Formula & Symmetry & Method & μ_0M_s [T] \\
\hline
W2RhIr5 & R-3m & ML-DFT (r2SCAN) & 0.033 \\
Li2Pd9Cu & P4/mmm & ML-DFT (r2SCAN) & 0.060 \\
CoCuGe$_{6}$ & R-3m & ML-DFT (r2SCAN) & 0.011 \\
Ga$_{3}$Ni$_{5}$Pt$_{18}$Sn & P-42m & ML-DFT (r2SCAN) & 0.171 \\
Ca$_{2}$O$_{3}$Os & Immm & ML-DFT (r2SCAN) & 0.003 \\
Ru$_{3}$Y$_{3}$Zn$_{2}$ & Cmcm & ML-DFT (r2SCAN) & 0.028 \\
GeVO2 & P3m1 & ML-r²SCAN+U & 0.004 \\
B$_{2}$Fe$_{5}$NbZr$_{2}$ & P4/mbm & ML-DFT (r2SCAN) & 0.009 \\
GdO$_{6}$Sb$_{3}$ & P2/c & ML-r²SCAN+rVV10 & 0.004 \\
Zr4NbMn3 & P4/mmm & ML-DFT (r2SCAN) & 0.376 \\
cobalt metastannate & R-3 & ML-r²SCAN+U & 0.000 \\
Ga$_{8}$Mo$_{3}$Sr$_{9}$ & Amm2 & ML-r²SCAN+rVV10 & 0.014 \\